These calculated values have been blurred a little, so none is exact.

For In2Se3-oct on CdI2 (remark: this method failed a lab check: barrier for holes), approximate r2SCAN+rVV10 with HSE06 band edges gives the VBM of CdI2 relative to In2Se3-oct as about 0.30 eV.
For the metastable transition level (7+/6+) below E_c of C on O's site next to F on O's site in HfO2 (Pca21) (remark: the host may rearrange around C_O–F_O(+7); C_O–F_O(+7) may not be converged), approximate HSE06 yields 3.56 eV.
Result for a pair made of substitutional Zr on the Si site and substitutional Zr on the Si site in alpha-quartz silicon dioxide (P3221), approximate PBE0 level, complex binding energy for Zr_Si′ + Zr_Si^× → (Zr_Si–Zr_Si)′ (energy cost of separating the pair): about 0.4 eV.
Approximate r2SCAN (VASP, relaxed) E_seg relative to the bulk for the Al-for-Si substitution at plane 3, site 4 (4-fold coordinated by Si) in a-Ti0.50Si0.50-on-Si contact sample 17: -1.30 eV.
For reference, the approximate r2SCAN+rVV10 with HSE06 band edges VBM of GaS relative to PtTeSe for PtTeSe on GaS (remark: this method failed a lab check: barrier for holes) is about -1.39 eV.
Evaluating the complex binding energy for Fermi level in the middle of the gap (energy cost of separating the pair) for a pair made of substitutional S and substitutional In in germanium (Ge) with approximate HSE06 gives 1.07 eV.
If approximate r2SCAN is used for the Ni impurity in Ta at T = 700 K, the resulting most negative segregation energy is -1.4 eV.
Next is O on P's site next to Te on P's site in zinc-blende GaP (F-43m), where approximate r2SCAN puts the ΔE relative to the closest pair (lowest found, q = +2, d = 5.45 Å) at about -0.07 eV.
Note that the approximate r2SCAN+rVV10 with HSE06 band edges VBM of BaSe relative to TeO2 for Fm-3m BaSe(100) on a P41212 TeO2(101) substrate is about 1.66 eV.
This section concerns B on Be's site next to a vacancy of Be in wurtzite BeO (P63mc), whose metastable triple acceptor level (2−/3−) below E_c in approximate HSE06 is 1.8 eV.
Estimated segregation energy normalized by the number of defects for the Ru (21-30) grain boundary with substitutional O at the loose site and substitutional S at the tight site (approximate r2SCAN): about -2.08 eV.
The value we adopt for the approximate r2SCAN double acceptor level (1−/2−) above E_v of a pair made of substitutional Ta on the Hf site and substitutional Mg on the Hf site in ordered Hf0.5Zr0.5O2 (Pc, ordered mixed crystal) is 4.40 eV.
For reference, the approximate HSE06+SOC VBM of AlAs relative to Al0.125Ga0.875As for an AlAs/AlxGa1−xAs (x = 0.125) heterostructure on GaAs(001) is about -0.75 eV.
